Machine-learning estimates

We ran ML-r2SCAN on KHoSiTe4Au (P-1, No. 2) and found that its clamped-ion dielectric permittivity ε(∞) is 7.60.

We ran ML-r2SCAN on Ca2SnTe3 (I4/mmm) and found that its optical dielectric constant calculated with r2SCAN is 14.4.

We ran ML-r2SCANh on Tl2Cd2InGaSi2As8 (P4/nmm, No. 129) and found that its clamped-ion dielectric permittivity ε(∞) is 12.3.

When Cs2PuO2F4 (C2/m, No. 12) is calculated with ML-r2SCAN+rVV10 and HSE06, the clamped-ion dielectric permittivity ε(∞) is 2.47.

We ran ML-HSE06 on Au(AsF4)F (P4/n, No. 85) and found that its clamped-ion dielectric permittivity ε(∞) is 2.91.

We ran ML-HSE06 on Cs2NaCoO4 (P21/m, No. 11) and found that its clamped-ion dielectric permittivity ε(∞) is 3.30.

When Mn8H12I3ClO12 (C2/m, No. 12) is calculated with ML-HSE06, the clamped-ion dielectric permittivity ε(∞) is 3.28.

When GeAs4Te7 (P-3m1) is calculated with ML-r2SCAN, the optical dielectric constant calculated with r2SCAN is 31.7.

When Hf7WO16 (Fm-3m, No. 225) is calculated with ML-HSE06, the clamped-ion dielectric permittivity ε(∞) is 4.77.

When KIrSeS (P-3m1, No. 164) is calculated with ML-r2SCAN, the clamped-ion dielectric permittivity ε(∞) is 8.8.

We ran ML-r2SCAN on lanthanum(III) fluoride (Pnma, No. 62) and found that its optical dielectric constant calculated with r2SCAN is 2.73.

We ran ML-HSE06 on Ag2RuCl6 (P42/mnm, No. 136) and found that its clamped-ion dielectric permittivity ε(∞) is 4.76.

When BaYAgS3 (P21/m, No. 11) is calculated with ML-HSE06, the clamped-ion dielectric permittivity ε(∞) is 5.41.

When NaPaGeO5 (C2/c) is calculated with ML-HSE06, the clamped-ion dielectric permittivity ε(∞) is 3.16.

When CPN3 (C2, No. 5) is calculated with ML-r2SCAN, the clamped-ion dielectric permittivity ε(∞) is 3.70.

We ran ML-HSE06 on platinum disulphide (P63mc, No. 186) and found that its clamped-ion dielectric permittivity ε(∞) is 11.4.